The numbers that follow are not calculations or measurements: all are machine-learned estimates of what the specified method would give. Some random noise has been added.

With ML-HSE06, the interstitial detachment energy (cost of moving the added interstitial far from the cluster, all species neutral) for a single Ta interstitial bound to a complex of one vacancy and four Be on adjoining lattice sites in Ge is about 3.0 eV.
The ML-HSE06 prediction for the neutral-pair binding energy (positive when the pair is more stable than its separate neutral parts) of a pair of adjacent defects in silicon comprising an interstitial H atom and an interstitial Nb atom is 1.2 eV.
The neutral binding energy (referenced to the two isolated neutral defects, positive if pairing is favoured) for the 1NN complex of Mg on the Si sublattice with a vacant Si site in SiGe, according to ML-HSE06, is 2.1 eV.
Property: separation energy per unit area (after relaxation, impurity kept on the side that minimizes the energy); system: an overlayer of Ta(110) on MoSi-ended A15-type Mo3Si(001) with 12.6 atoms of N per square nanometre at the buried interface (remark: this method has passed no lab check, and failed one on pairs that react); ML-r2SCAN+rVV10 value: about 2.5 J/m2.
Question: For a single Cu interstitial in the first coordination shell of Y on the Si sublattice in zircon, ZrSiO4, what is the complex binding energy (sum of the two neutral formation energies minus that of the neutral pair) in ML-HSE06? Answer: 6.3 eV.
In ML-r2SCAN, the minimum segregation energy (interface minus semiconductor interior, at the most favourable site) associated with the Be_Si substitutional defect at an interface site in the W/Si(111) stack (remark: an idealized interface) is about -1.01 eV.
For the nearest-neighbour configuration of one In atom in place of a host Ge atom and an extra Zr atom between lattice sites in germanium, ML-HSE06 gives the neutral binding energy (referenced to the two isolated neutral defects, positive if pairing is favoured) as 1.6 eV.
Note that the ML-r2SCAN segregation energy (negative when the best interface site is more stable than a site inside the semiconductor) for S at a site normally held by Ge at the CaSi/Ge(110) interface (remark: an idealized interface) is -2.4 eV.
Checked the ML-HSE06 binding energy for zinc-blende AlAs containing the W interstitial and the N-on-As substitution as nearest neighbours (remark: all defects neutral) and got 0.40 eV.
Note that the ML-HSE06 pair binding energy (energy of the isolated neutral defects minus that of the neutral pair) for B at a site normally held by Ge and interstitial W on neighbouring sites in Ge is 1.5 eV.
Modelling a layer of Nb(110) on a substrate of anti-rutile-type Ti2N(111) with H impurities at 1.0e15 cm⁻² sandwiched between them (remark: this method has passed no lab check, and failed one on pairs that react) with ML-r2SCAN+rVV10, one finds that the relaxed film-substrate work of separation is about 2.9 J/m².
ML-r2SCAN puts the separation energy per unit area (after relaxation, impurity kept on the side that minimizes the energy) for the Tl(0001)/MnP-type PtSi(011) stack with an amount of H equivalent to 0.91 ML between the layers (remark: not checked against measurements) at 0.2 J/m2.
As for a single Bi atom replacing Sn with Si at a site normally held by Sn as its nearest neighbour in rutile SnO2, the binding energy (cost of moving the two defects far apart, all species neutral) with ML-HSE06 comes out at 0.63 eV.
For the pair binding energy (neutral charge states, negative if unbound) for the Ru_i defect paired with F at a site normally held by Ge at nearest-neighbour distance in SiGe, ordered as zinc blende (the real alloy is random), the ML-HSE06 value is 2.9 eV.
